Surrogate-model predictions

Calculations on CaCN2(01-12)/ZnSb2O6(101) with ML-estimated r2SCAN+rVV10 yield a work of separation of 1.1 J/m^2.